Estimates for ideal, clean interfaces

| formula | method | remark | ideal work of separation [J m⁻²] |
|---|---|---|---|
| Pnma Cr₃C₂(001) deposited on I4/mcm Zr₂Si(101) | surrogate r2SCAN+rVV10 | - | 4.15 |
| Fd-3m LaRh2(111) on Pm-3m NbRh3(111) | surrogate r2SCAN+rVV10 | - | 3.52 |
| Pm-3m NdHg(100) on P-3m1 Er2O2Se(0001) | surrogate r2SCAN+rVV10 | this method failed a lab check: work of separation | 1.86 |
| P6₃/mmc Tm(0001) deposited on Pm3̄m ScRh₃(111) | surrogate r2SCAN+rVV10 | - | 3.98 |
| I4/mmm TiGa₃(101) deposited on Pm3̄n Mo₃Ge(110) | surrogate r2SCAN+rVV10 | - | 4.26 |
| C2/m NbTe₂(101̄) deposited on I4/mcm Ba₃SiO₅(001) | surrogate r2SCAN+rVV10 | this method failed a lab check: work of separation | 0.66 |
| R3̄c Ni₃C(011̄2) deposited on I4/mcm Nb₅Si₃(110) | surrogate r2SCAN+rVV10 | - | 4.61 |
| P213 RhSi(110) on P63/mmc Nb2AlC(0001) | surrogate r2SCAN+rVV10 | - | 4.37 |
| P3̄m1 PdTe₂(0001) deposited on P6₃/mcm Ta₅N₆(0001) | surrogate r2SCAN+rVV10 | - | 2.1 |
| Al(001) bonded to MoB(112) | surrogate r2SCAN+rVV10 | this method has passed no lab check, and failed one on pairs that react | 3.15 |
| P3̄m1 CaMg₂Sb₂(101̄1) deposited on P4/nmm SnO(001) | surrogate r2SCAN+rVV10 | - | 0.32 |
| Pm3̄m SrMg(100) deposited on Pm3̄m ScAl₃(110) | surrogate r2SCAN+rVV10 | - | 1.81 |
| P6̄2m Yb₃Si₅(101̄1) deposited on Pm3̄m LaSn₃(110) | surrogate r2SCAN+rVV10 | - | 1.54 |
| P6₃/mmc Co(0001) deposited on P3̄m1 PtTe₂(0001) | surrogate r2SCAN+rVV10 | - | 1.72 |
| I4₁md NbP(101) deposited on I4/mcm Nb₅Ge₃(101) | surrogate r2SCAN+rVV10 | - | 3.78 |
| Pm3̄m SrHg(100) deposited on P6₃/mmc MoSe₂(0001) | surrogate r2SCAN+rVV10 | this method failed a lab check: work of separation | 1.16 |